# Predictions of a model fitted to DFT for known or invented materials

[ML-r2SCAN+rVV10] amorphous Ag29Te71 (remark: a learned potential made the glass): formation energy E_f = 0.05 eV/atom
[ML-r2SCAN+rVV10] melt-quenched amorphous SiN₀.₁₉ (mass density 2.512 g cm⁻³) (remark: a learned potential made the glass): formation energy E_f = -0.03 eV/atom
[ML-r2SCAN+rVV10] amorphous B46H54 at 1.728 g/cm³ (remark: a learned potential made the glass): formation energy E_f = -0.06 eV/atom
[ML-r2SCAN+rVV10] melt-quenched amorphous zinc indium silicon oxide (Zn₀.₅₄In₀.₂₉Si₀.₁₇O₁.₃₁₅) (remark: a learned potential made the glass): formation energy E_f = -1.93 eV/atom
[ML-r2SCAN+rVV10] a-Ag-Nb-In (25 at.% Nb and 11 at.% In, balance Ag) (remark: a learned potential made the glass): formation energy E_f = 0.19 eV/atom
[ML-r2SCAN+rVV10] amorphous Ge4Sb4Te85Se7 (remark: a learned potential made the glass): formation energy E_f = 0.10 eV/atom
[ML-r2SCAN+rVV10] melt-quenched amorphous Si-Zr-Al-O (cation ratio Si:Zr:Al = 86:10:4) (remark: a learned potential made the glass): formation energy E_f = -3.03 eV/atom
[ML-r2SCAN+rVV10] amorphous Al21In14S65 (remark: a learned potential made the glass): formation energy E_f = -0.95 eV/atom